# Learned estimates of DFT results (not first-principles results)

## La21ZnSnB7P7O8 in Cmmm, orthorhombic
ML-r2SCAN+rVV10 results
plasma frequency: 1.7 eV

## YMgPd2Sb2 in P-3m1, trigonal
ML-r2SCAN results
plasma frequency: 4.1 eV

## La8Y4Sb3P3 in F-43m
ML-r2SCAN, from the Fermi surface results
⟨ħω_p⟩: 1.5 eV

## TbY2Sn in Cmcm, orthorhombic
ML-r2SCAN results
plasma frequency: 1.9 eV

## UCo2Zn20 in Cmc2_1, orthorhombic
ML-r2SCAN results
plasma frequency: 2.5 eV

## Ba2Mg3Ga in R-3m, rhombohedral
ML-r2SCAN results
plasma frequency: 3.6 eV

## YIrZn5 in P4/mmm, tetragonal
ML-r2SCAN results
plasma frequency: 5.1 eV

## Sc3SbP in Pmmn, orthorhombic
ML-r2SCAN results
plasma frequency: 2.3 eV

## La3Pt2Ge4 in C2/m, monoclinic
ML-r2SCAN results
plasma frequency: 2.8 eV

## Hf2Zr2Ag3Au in I4/m, tetragonal
ML-r2SCAN results
plasma frequency: 3.2 eV

## LaSm3Ga5Co3 in I-4m2, tetragonal
ML-r2SCAN results
plasma frequency: 1.7 eV

## Ca5Ag2Au in I4/mcm, tetragonal
ML-r2SCAN results
plasma frequency: 3.1 eV